# Neural-network predictions for real and hypothetical materials (not simulated directly)

ML-r2SCAN run on Hf6Zr3As2P4 (P-1) finished: formation enthalpy = -1.3 eV per atom
ML-r2SCAN run on hexagonal La12AgIn3 (P-6m2) finished: formation enthalpy = -0.3 eV per atom
ML-r2SCAN run on tetragonal TiMoSi2 (P4/nmm) finished: formation enthalpy = -0.5 eV per atom
ML-r2SCAN run on monoclinic Mg10Sc14CuSb2Pd7 (Pm) finished: formation enthalpy = -0.5 eV per atom
ML-r2SCAN+rVV10 run on Na2MgTe2 (I-42d) finished: formation enthalpy = -1.1 eV per atom
ML-PBEsol run on monoclinic TiWMn2 (Cm) finished: formation enthalpy = -0.2 eV per atom
ML-r2SCAN run on monoclinic CsZn3AgF8 (C2/m) finished: formation enthalpy = -2.4 eV per atom
ML-r2SCAN run on monoclinic Zn2HfF8 (C2/m) finished: formation enthalpy = -3.2 eV per atom
ML-r2SCAN run on rhombohedral BaAl4Zn3Ag3 (R-3m) finished: formation enthalpy = -0.1 eV per atom
ML-r2SCAN run on PdBi3 (R-3m) finished: formation enthalpy = -0.1 eV per atom
ML-r2SCAN run on trigonal MgIr2Sn2 (P-3m1) finished: formation enthalpy = -0.3 eV per atom
ML-r2SCAN+U run on orthorhombic Ca6Sr4Mg2Ga2OsTa2W3O30 (Immm) finished: formation enthalpy = -2.9 eV per atom
ML-r2SCAN run on orthorhombic BaCdV2O7 (Pnma) finished: formation enthalpy = -2.6 eV per atom
ML-r2SCAN run on orthorhombic Ti2V3Ni11Te2 (Amm2) finished: formation enthalpy = -0.3 eV per atom
ML-r2SCAN+rVV10 run on cubic Mg2ZrScRh2 (F-43m) finished: formation enthalpy = -0.6 eV per atom
ML-r2SCAN run on orthorhombic LaRh3O6 (Cmmm) finished: formation enthalpy = -1.6 eV per atom
ML-r2SCAN run on tetragonal LaMgSc2Al4Pt6 (I-4m2) finished: formation enthalpy = -1.2 eV per atom
ML-r2SCAN+U run on Mg9V10O24 (P-1) finished: formation enthalpy = -2.8 eV per atom
ML-r2SCAN+rVV10 run on tetragonal ordered In1.2Ga0.8Se5 (P4/m) finished: formation enthalpy = -0.5 eV per atom
ML-r2SCAN run on La8CoGe5 (P3m1) finished: formation enthalpy = -0.7 eV per atom
ML-r2SCAN run on triclinic La15YSi24O72 (P1) finished: formation enthalpy = -3.4 eV per atom
ML-r2SCAN run on Nb6V3SbP5 (P-3m1) finished: formation enthalpy = -0.9 eV per atom
ML-HSE06 run on trigonal Sr7CaHfTe8Pt7O48 (P312) finished: formation enthalpy = -1.5 eV per atom
ML-r2SCAN+rVV10 run on triclinic Rb2F2Br5 (P1) finished: formation enthalpy = -1.3 eV per atom